These calculated values have been blurred a little, so none is exact

[approximate HSE06] monoclinic ZrO2 (P21/c), Cl_O substitutional defect paired with H at an interstitial site at nearest-neighbour distance: ε(0/-1) measured down from the conduction band edge = 0.46 eV